These calculated values have been blurred a little, so none is exact

[approximate HSE06 hybrid DFT] monoclinic hafnium oxide (space group No. 14), Ti on the Hf site next to an O vacancy: transition level below conduction band (+2/+1) = 3.02 eV